# Neural-network predictions for possibly hypothetical materials (not calculations)

AlAsSb (75% Sb)/In0.5Al0.25Ga0.25P heterojunction, pseudomorphic on In0.625Al0.375As(001)
functional: ML-HSE06 + SOC
remark: this method failed a lab check
valence band step from In0.5Al0.25Ga0.25P to AlAs0.25Sb0.75: 0.57 eV

Zn0.25Mg0.75S0.75Se0.25/Hg0.0625Cd0.9375S0.25Se0.75 heterojunction, pseudomorphic on GaSb(110)
functional: ML-HSE06 + SOC
remark: this method failed a lab check
valence band step from Hg0.0625Cd0.9375S0.25Se0.75 to Zn0.25Mg0.75S0.75Se0.25: -0.51 eV

In0.25Al0.125Ga0.625As/AlAsSb (50% Sb) heterojunction, pseudomorphic on InP(110)
functional: ML-HSE06 + SOC
remark: this method failed a lab check
valence band step from AlAs0.5Sb0.5 to In0.25Al0.125Ga0.625As: 0.03 eV

In0.5Ga0.5As0.375P0.625/In0.25Al0.75As0.25P0.75 heterojunction, pseudomorphic on In0.0625Al0.9375As(001)
functional: ML-HSE06 + SOC
remark: this method failed a lab check
valence band step from In0.25Al0.75As0.25P0.75 to In0.5Ga0.5As0.375P0.625: 0.44 eV